Estimates for ideal, clean interfaces

## hexagonal Pt2B(0001) on an orthorhombic Ca2Ge(100) substrate
ML-r2SCAN+rVV10 results
remark: this method failed a lab check: work of separation
ideal work of separation: 1.85 J/m2

## monoclinic Pt6Si5(001) on a D0a TaNi3(010) substrate
ML-r2SCAN+rVV10 results
ideal work of separation: 4.47 J/m2

## C15 LuIr2(111) on a hexagonal Co(0001) substrate
ML-r2SCAN+rVV10 results
ideal work of separation: 3.81 J/m2

## hexagonal Zr(10-11) on an orthorhombic BiInO3(010) substrate
ML-r2SCAN+rVV10 results
remark: this method failed a lab check: work of separation
ideal work of separation: 4.68 J/m2

## rutile RuO2(110) on a spinel ZnRh2O4(100) substrate
ML-r2SCAN+rVV10 results
remark: this method failed a lab check: work of separation
ideal work of separation: 1.98 J/m2

## bcc Nb(111) on a cubic InSb(111)A substrate
ML-r2SCAN+rVV10 results
remark: this method failed a lab check: work of separation
ideal work of separation: 2.72 J/m2

## antifluorite Ir2P(111) on a tetragonal TeO2(110) substrate
ML-r2SCAN+rVV10 results
remark: this method failed a lab check: work of separation
ideal work of separation: 1.51 J/m2

## hexagonal C(0001) on a hexagonal NiSb(10-10) substrate
ML-r2SCAN+rVV10 results
ideal work of separation: 0.33 J/m2

## hexagonal ScB2(10-11) on a monoclinic Pt5Se4(001) substrate
ML-r2SCAN+rVV10 results
ideal work of separation: 2.02 J/m2

## P6/mmm HfB2(10-11) on Cmcm BaPd(010)
ML-r2SCAN+rVV10 results
ideal work of separation: 1.76 J/m2

## interface between CuPd(110) and MgB-terminated aluminium diboride-type MgB2(10−14)
ML-r2SCAN+rVV10 results
remark: this method has passed no lab check, and failed one on pairs that react
ideal work of separation: 3.18 J/m2

## I4/mmm Ba4As2O(001) on Fm-3m KBr(100)
ML-r2SCAN+rVV10 results
ideal work of separation: 0.31 J/m2

## Fm-3m Ni(111) on P-6m2 ZrTe(10-10)
ML-r2SCAN+rVV10 results
ideal work of separation: 1.73 J/m2

## cubic Cs2PtCl6(111) on a rhombohedral ScCl3(0001) substrate
ML-r2SCAN+rVV10 results
ideal work of separation: 0.17 J/m2

## rhombohedral Ti5Al2C3(0001) on a tetragonal Ba4As2O(001) substrate
ML-r2SCAN+rVV10 results
remark: this method failed a lab check: work of separation
ideal work of separation: 1.52 J/m2

## I4/mcm Mo5Si3(101) on Pmmn RuB2(001)
ML-r2SCAN+rVV10 results
ideal work of separation: 4.37 J/m2

## monoclinic TaSb2(001) on an orthorhombic Pd7Se4(010) substrate
ML-r2SCAN+rVV10 results
ideal work of separation: 2.97 J/m2

## hexagonal Hf5Ge3(0001) on an α-Pt2Si(101) substrate
ML-r2SCAN+rVV10 results
ideal work of separation: 3.64 J/m2

## interface between Zn(0001) and scheelite-type PbWO4(001)
ML-r2SCAN+rVV10 results
remark: this method failed a lab check: a work of adhesion's change between two substrates
ideal work of separation: 0.45 J/m2

## trigonal HfTe2(0001) on a cubic YSe(100) substrate
ML-r2SCAN+rVV10 results
ideal work of separation: 0.74 J/m2

## hexagonal Ru(10-10) on an orthorhombic V2B3(010) substrate
ML-r2SCAN+rVV10 results
ideal work of separation: 5.67 J/m2

## I4/mcm CuAl2(101) on P6/mmm Li3N(11-20)
ML-r2SCAN+rVV10 results
remark: this method failed a lab check: work of separation
ideal work of separation: 2.27 J/m2

## hexagonal NbN(10-12) on a hexagonal Mo2GaC(10-12) substrate
ML-r2SCAN+rVV10 results
ideal work of separation: 3.93 J/m2

## interface between Pt3Sn(111) and MnP-type NiSi(011)
ML-r2SCAN+rVV10 results
remark: this method has passed no lab check, and failed one on pairs that react
ideal work of separation: 3.18 J/m2